{"formula": "Tl (0001) contact to ML HfS₂", "xc": "ML-r²SCAN+rVV10 with HSE06 band edges", "remark": "this method failed a lab check", "barrier height ΦBn [eV]": 0.23}
{"formula": "Rh (110) contact to ML WSSe (Se side down)", "xc": "ML-r²SCAN+rVV10 with HSE06 band edges", "remark": "this method failed a lab check", "barrier height ΦBn [eV]": 1.08}
{"formula": "monolayer α-In2Se3 (octahedral In down) on WSi2(110)", "xc": "ML-r²SCAN+rVV10 with HSE06 band edges", "remark": "this method failed a lab check", "barrier height ΦBn [eV]": -0.48}
{"formula": "AuAl₂ (111) contact to ML GaTe", "xc": "ML-r²SCAN+rVV10 with HSE06 band edges", "remark": "this method failed a lab check", "barrier height ΦBn [eV]": 0.56}